# Properties predicted by machine learning for real and hypothetical materials

We ran ML-r²SCAN+rVV10 and HSE06 on V2P4O13 (P-1) and found that its low-frequency dielectric constant is 6.37.

When double perovskite Ba2ErRuO6 is calculated with ML-r²SCAN, the low-frequency dielectric constant is 25.8.

When K2Ca2(CO3)3 (R3) is calculated with ML-r²SCAN, the low-frequency dielectric constant is 7.4.

We ran ML-r²SCANh on K2CdSiTe4 (I-42m) and found that its low-frequency dielectric constant is 9.3.

When Na2Hf3O6(O2) (P-1) is calculated with ML-r²SCAN0, the low-frequency dielectric constant is 10.5.

We ran ML-HSE06 on BaCuBSe3 (P21) and found that its low-frequency dielectric constant is 9.5.

When AsTeAt (Pmmn) is calculated with ML-r²SCAN and r²SCAN+rVV10, the low-frequency dielectric constant is 92.

We ran ML-r²SCANh on Ba4CuRe2O12 (C2/m) and found that its low-frequency dielectric constant is 23.5.

We ran ML-r²SCAN and HSE06 on Ba2AlBiO6 (P21/c) and found that its low-frequency dielectric constant is 23.3.

When BiNiO(AsO4) (P-1) is calculated with ML-r²SCAN+U, with HSE06's ε∞, the low-frequency dielectric constant is 12.0.

We ran ML-r²SCAN and r²SCAN+rVV10 on Na2(OH)Br (P21/m) and found that its low-frequency dielectric constant is 5.67.

When Ra2Bi2Te2S3 (Cm) is calculated with ML-r²SCAN and r²SCAN+rVV10, the low-frequency dielectric constant is 38.8.

When double perovskite LiLa2ReO6 is calculated with ML-r²SCAN and HSE06, the low-frequency dielectric constant is 25.0.

When LaMnO4 (I4122) is calculated with ML-r²SCAN+U and HSE06, the low-frequency dielectric constant is 13.7.

When Cs2RbFeF6 (Fm-3m) is calculated with ML-r²SCAN+U and HSE06, the low-frequency dielectric constant is 7.7.

When Ti15VS32 (C2/m) is calculated with ML-r²SCAN, the low-frequency dielectric constant is 86.

We ran ML-r²SCAN on SrNd2ZrO6 (R3) and found that its low-frequency dielectric constant is 16.8.

When Zn8Cd2Si5Sn5P20 (Pca21) is calculated with ML-r²SCANh, the low-frequency dielectric constant is 11.5.

When Ca2HfMoO6 (P21/c) is calculated with ML-r²SCAN+U and HSE06, the low-frequency dielectric constant is 23.4.

When CsVO3 (C2/m) is calculated with ML-r²SCAN, the low-frequency dielectric constant is 9.5.

We ran ML-r²SCAN on CsBi(CO3)2 (P-1) and found that its low-frequency dielectric constant is 12.8.

We ran ML-r²SCAN+U and HSE06 on CoGaAlO4 (P4122) and found that its low-frequency dielectric constant is 9.1.

We ran ML-r²SCAN and r²SCAN+rVV10 on BeInAlS4 (I-4) and found that its low-frequency dielectric constant is 8.1.

When MgV2Se3 (P63/mmc) is calculated with ML-r²SCAN+rVV10, the low-frequency dielectric constant is 12.7.

When Zr2TiO6 (Pbcn) is calculated with ML-HSE06, the low-frequency dielectric constant is 36.7.

We ran ML-r²SCAN on Rb4Al2NCl7 (R-3) and found that its low-frequency dielectric constant is 5.89.

We ran ML-r²SCAN and r²SCAN+rVV10 on YScS3 (P21/m) and found that its low-frequency dielectric constant is 15.7.

When RbRhF6 (R3m) is calculated with ML-r²SCAN, the low-frequency dielectric constant is 5.76.

We ran ML-r²SCAN+U and HSE06 on Mg2PdMnO6 (P21/c) and found that its low-frequency dielectric constant is 18.2.

We ran ML-r²SCAN and HSE06 on Ba6PtRu2O12Hg2 (P-3m1) and found that its low-frequency dielectric constant is 15.2.

We ran ML-r²SCAN+U and HSE06 on Ca3CoScO6 (C2/c) and found that its low-frequency dielectric constant is 14.3.

We ran ML-r²SCAN and r²SCAN+rVV10 on SrV2SnS4 (P1) and found that its low-frequency dielectric constant is 22.7.